Values estimated by a neural network for materials that may not exist.

Formula & Theory & Remark & Work of separation W$_{sep}$ [J/m²] \\
\hline
CuAu(101)/magnesium titanate (0001) & ML-r2SCAN+rVV10 & this method failed a lab check & 0.8 \\